These notes report only estimates from a machine-learned model of what the named methods would give, not calculations or measurements. Some random noise has been added.

The entry for an interface between ScGe and Si(001) containing the C-on-Si substitution (remark: an idealized interface) records the estimated r²SCAN interfacial segregation energy as -0.81 eV.
According to estimated r²SCAN, the relaxed separation work for the Ru(0001)/HfO2(001) (baddeleyite structure) junction incorporating F impurities at 7.6e14 cm⁻² (remark: not checked against measurements) equals 1.65 J/m^2.
Property: dopant segregation energy (positive if the dopant prefers the semiconductor interior to every interface site); system: a substitutional Mg atom at the junction of Ta2Si and Si(001) (remark: an idealized interface); estimated r²SCAN value: -2.66 eV.
As for a single Ag interstitial sitting between the TiAl3 film and the Si(111) surface (remark: an idealized interface), the dopant segregation energy (best interface site relative to the semiconductor interior, negative if the interface is preferred) with estimated r²SCAN comes out at about -2.7 eV.
Applied to a single Cr interstitial added to a vacant site bordered by two N in substitutional positions in silicon (Si), estimated HSE gives the interstitial binding energy (relative to the existing neutral cluster and a distant neutral interstitial, positive if bound) as about 1.8 eV.
When In occupying one Si site at the interface between LaSn3 (relaxed from COD 5910073) and Si(110) (remark: an idealized interface) is treated with estimated r²SCAN, the interface segregation energy (lowest-energy interface site minus semiconductor bulk site) is -1.8 eV.
If estimated r²SCAN is used for interstitial Mn at the plane of contact between BaGe and Si(111) (remark: an idealized interface), the resulting dopant segregation energy (best interface site relative to the semiconductor interior, negative if the interface is preferred) is -1.0 eV.
We consider Mo_i–H_i in o-hafnium oxide (Pca21, no. 29), for which the estimated HSE pairing energy (energy released on pairing) for neutral defects is about 0.62 eV.
We report the estimated r²SCAN relaxed separation work (lower of the values for leaving the impurity on the film or on the substrate) for a film of TiAl(101) on HfO2(110) (polar orthorhombic hafnia structure) with F at 1/3 monolayer coverage at the interface (remark: not checked against measurements) as about 1.06 J/m^2.
The estimated r²SCAN value of the segregation energy (energy change on moving the dopant from inside the semiconductor to its most stable interface site) for the Ta interstitial at the junction of amorphous Al2Mg2O5 and Si(001) (remark: an idealized interface; a learned potential made the glass) is about -0.7 eV.
When Ta at an interstitial site at the boundary between Ge(110) and a film of Re (hcp) (remark: an idealized interface) is treated with estimated r²SCAN, the best-site segregation energy is -3.2 eV.
When a pair made of antimony at the oxygen position and a hydrogen interstitial in wurtzite beryllium oxide (P6_3mc) is treated with estimated HSE, the binding energy of the complex (neutral pair from neutral constituents, positive means attraction) is about 4.26 eV.
We consider the Ag_i defect at the junction of YH2 and Si(001) (remark: an idealized interface), for which the estimated r²SCAN segregation energy per dopant atom is about -1.06 eV.
For the relaxed work of separation for the Pb(001)/NiSi(111) (MnP structure) boundary decorated with H at 0.56 monolayer coverage (remark: not checked against measurements), the estimated r²SCAN value is 0.8 J/m^2.
This section concerns an interface holding 11.4 Ti atoms per square nanometre between K(110) and WSi2(001) (molybdenum disilicide structure) (remark: not checked against measurements), whose relaxed work of adhesion in estimated r²SCAN is 0.86 J/m^2.
Evaluating the interface segregation energy (referenced to the dopant inside the semiconductor, negative if the best interface site attracts it) for S at a site normally held by Si at the interface between alpha-FeSi2 and Si(001) (remark: an idealized interface) with estimated r²SCAN gives about -1.28 eV.
Turning to a B–Y defect pair (Bᵢ–Y(Ge)) in diamond-cubic Ge (Fd-3m), the estimated HSE Eb (> 0 is attractive) for neutral pair from neutral constituents amounts to about 3.7 eV.
What does estimated r²SCAN give for the best-site segregation energy (interface minus semiconductor interior) of HfRu on Si(001) with the B interstitial at the interface (remark: an idealized interface)? -3.3 eV.
